Compound	Method	Remark	Result
non-crystalline 65.8SiO2-16.1Ta2O5-13.4Al2O3-4.7B2O3 (mol%)	ML-r2SCAN+rVV10	a learned potential made the glass	formation energy -2.96 eV per atom
monolayer α-In2Se3 (tetrahedral In down) on 1T-TaSe2	ML-r2SCAN+rVV10 with HSE06 band edges	this method failed a lab check	barrier height ΦBn 0.92 eV